{"formula": "Sm6Cd3Sn4Au8", "sg": "I4/mmm", "xc": "ML-r2SCAN meta-GGA", "room-temperature resistivity [micro-ohm cm]": 42.0}
{"formula": "ZrNbNiIr3", "sg": "P4mm", "xc": "ML-DFT (PBEsol)", "room-temperature resistivity [micro-ohm cm]": 18.3}
{"formula": "CaSn2PtRh2", "sg": "Pmmm", "xc": "ML-r2SCAN meta-GGA", "room-temperature resistivity [micro-ohm cm]": 19.8}
{"formula": "Pd2Cd3", "sg": "C2/m", "xc": "ML-r2SCAN meta-GGA", "room-temperature resistivity [micro-ohm cm]": 6.5}